Estimates, from a fitted model

For each compound: ML-estimated formation enthalpy [eV/atom]; ML-estimated Debye temperature Θ_D [kelvin]; ML-estimated volume per atom [Å³ per atom]; ML-estimated highest zone-centre phonon frequency [cm⁻¹]
LiSe2Fe -0.76, 218, 21.6, 331
Ti2Al3 -0.43, 580, 16.16, 353
Te6F2O11 -1.29, 242, 14.97, 762
MnTl2S2F12 -1.96, 165, 16.79, 776
CaO3Sr2 -3.15, 475, 15.94, 385
CuH6SeO7 -0.96, 358, 9.42, 3195
Ti2Au -0.32, 308, 16.84, 303
Sr3Ge4 -0.59, 260, 27.5, 222